Rough figures, taken from calculations and perturbed at random.

With the approximate PBE0 functional, the (0/1+) defect level above the top of the valence band for Ge on In's site next to Mg on In's site in bixbyite In2O3 (Ia-3) works out to 1.10 eV.
In this work, the (2+/3+) defect level above the top of the valence band for a F–N defect pair (F_O–N_O) in hexagonal lanthanum oxide (P-3m1, trigonal) (remark: F_O–N_O(+3) has rearranged away from the named sites; the host may rearrange around F_O–N_O(+3); F_O–N_O(+2) has rearranged away from the named sites; the host may rearrange around F_O–N_O(+2)) at the approximate HSE06 level is 2.13 eV.
The entry for Ga on Hf's site next to La on Zr's site in HfZrO4 (Pc, an ordered alloy) (remark: some electrons of Ga_Hf–La_Zr(-4) may be the host's own; the host may rearrange around Ga_Hf–La_Zr(-4)) records the approximate PBE0 (4-/2-) defect level above the top of the valence band as about 5.7 eV.
Checked the approximate PBE0 (3-/2-) defect level above the top of the valence band for a Mg–vacancy defect pair (Mg_Al–V_Al) in alpha-alumina (R-3c, rhombohedral) (remark: Mg_Al–v_Al can rearrange into a lower defect) and got 2.0 eV.
For an Al–F defect pair (Al_Hf–F_O) in o-hafnium oxide (Pca2_1, orthorhombic), we find the approximate r2SCAN (0/1+) defect level above the top of the valence band to be -0.04 eV.
The predicted (1-/1+) defect level above the top of the valence band for an Ag–vacancy defect pair (Ag_Zn–V_S) in zinc blende ZnS (F-43m, cubic), using approximate r2SCAN, is 0.55 eV.
The approximate r2SCAN (3-/2-) defect level above the top of the valence band for N on O's site next to a vacancy of O in hexagonal La2O3 (P-3m1) (remark: a level of N_O–v_O may be missing) is about 4.0 eV.
Result for a C–vacancy defect pair (C_Si–V_Si) in low quartz (silica) (remark: C_Si–v_Si(-3) may not be converged; C_Si–v_Si(-4) may not be converged; C_Si–v_Si can rearrange into a lower defect), approximate r2SCAN level, (4-/3-) defect level above the top of the valence band: about 4.29 eV.
With approximate HSE06, the (2+/4+) defect level above the top of the valence band for an oxygen divacancy (V_O–V_O) in HfSiO4 (hafnium silicate) (I4_1/amd, tetragonal) is about 3.70 eV.
Modelling a P–H defect pair (P_Si–H_i) in zircon-type hafnium silicate (remark: some electrons of P_Si–H_i(-4) may be the host's own) with approximate PBE0, one finds that the (4-/2-) defect level above the top of the valence band is about 6.64 eV.
The entry for a Si–vacancy defect pair (Si_B–V_B) in h-boron nitride (P6_3/mmc, hexagonal) (remark: Si_B–v_B(-3) may not be converged) records the approximate PBE0 (3-/2-) defect level above the top of the valence band as about 5.6 eV.
The approximate r2SCAN result for the (2-/1-) defect level above the top of the valence band of an Al–vacancy defect pair (Al_Si–V_C) in 4H-silicon carbide is about 2.41 eV.
For an Au–In defect pair (Au_Si–In_Si) in diamond cubic silicon, the (1-/0) defect level above the top of the valence band at the approximate HSE06 level of theory is about 1.08 eV.
For a system consisting of an O–O defect pair (O_i–O_i) in cubic yttrium oxide (Ia-3, cubic), the approximate HSE06 (0/1+) defect level above the top of the valence band is 0.8 eV.
For a system consisting of a B–Mg defect pair (B_C–Mg_C) in diamond (carbon), the approximate HSE06 (2-/1-) defect level above the top of the valence band is about 4.16 eV.
Property: (0/1+) defect level above the top of the valence band; system: Li on Zn's site next to Sn on Ga's site in InGaZnO4 (P2/m, an ordered alloy); approximate PBE0 value: 0.37 eV.
The predicted (2+/5+) defect level above the top of the valence band for N on O's site next to interstitial H in hexagonal La2O3 (P-3m1) (remark: N_O–H_i(+5) may not be converged; the host may rearrange around N_O–H_i(+2)), using approximate r2SCAN, is 0.61 eV.
